Values estimated by a neural network for materials that may not exist:

Compound & Space group & Theory & Valence-band spin splitting Δv [meV] \\
\hline
In15As5Br18Cl12 & P-1 & ML-r²SCAN+SOC & 0.00 \\
Al2InGaS6 & C2/c, no. 15 & ML-r²SCAN+SOC & 0.00 \\
IrRbCs2Cl6 & Fm-3m, no. 225 & ML-r²SCAN+SOC & 0.00 \\
Ba6Sr12Bi6SbP2N3 & P-1 & ML-r²SCAN+SOC & 0.00 \\
Cs6TeO6 & R-3, no. 148 & ML-r²SCAN+SOC & 0.00 \\
stibiotantalite (TaSbO4) & - & ML-r²SCAN+SOC & 4.08 \\
Hf3Sc10Mn2O25 & Cmcm & ML-r²SCAN+SOC & 0.00 \\
Re2SrMg2N6 & C2/m, no. 12 & ML-r²SCAN+SOC & 0.00 \\
C2H8AuFN4S2 & C2/c & ML-r²SCAN+SOC & 0.00 \\
ScMgKCl6 & R-3m, no. 166 & ML-r²SCAN+SOC & 0.00 \\
Cr2AlTlO8 & P-3m1, no. 164 & ML-r²SCAN+SOC & 0.00 \\
RhKCs2H6 & Fm-3m, no. 225 & ML-r²SCAN+SOC & 0.00 \\
CeRb2S3 & C2/m, no. 12 & ML-r²SCAN+SOC & 0.00 \\
In2CaBa2As4 & C2/m, no. 12 & ML-r²SCAN+SOC & 0.00 \\
TiLiCsS3 & C2/c, no. 15 & ML-r²SCAN+SOC & 0.00 \\
CrAgO3F & P2_1/m, no. 11 & ML-r²SCAN+SOC & 0.00 \\
InCdAgO3 & Cm, no. 8 & ML-r²SCAN+SOC & 14.61 \\
C13H8Cu2Br2O5 & P-1, no. 2 & ML-r²SCAN+SOC & 0.00 \\
Co2SrO4 & P2_1/m, no. 11 & ML-r²SCAN+SOC & 0.00 \\
V3LaO9 & Cc & ML-r²SCAN+SOC & 0.11 \\
Sr4NaB3N6 & Im-3m, no. 229 & ML-r²SCAN+SOC & 0.00 \\
GaCl & Pa-3, no. 205 & ML-r²SCAN+SOC & 0.00 \\
Al3Ge3Pb2 & P1, no. 1 & ML-r²SCAN+SOC & 24.83 \\
ScTa3P6O24 & R3, no. 146 & ML-r²SCAN+SOC & 0.48 \\
Rb2Gd2O7B2 & P2_1/c, no. 14 & ML-r²SCAN+SOC & 0.00 \\
TaK3Te3S & R3m, no. 160 & ML-r²SCAN+SOC & 0.00 \\
MoTiHfO7 & Cmcm, no. 63 & ML-r²SCAN+SOC & 0.00 \\
FrH2VO4 & Fdd2 & ML-r²SCAN+SOC & 0.32 \\
Ag3Ga2NaS2O4 & P-1, no. 2 & ML-r²SCAN+SOC & 0.00 \\
Ga2InBiS6 & C2/c, no. 15 & ML-r²SCAN+SOC & 0.00 \\
Y2SeS2 & Cmc21 & ML-r²SCAN+SOC & 0.02 \\
Sn3Cd2ZrO10 & Pca2_1, no. 29 & ML-r²SCAN+SOC & 0.00 \\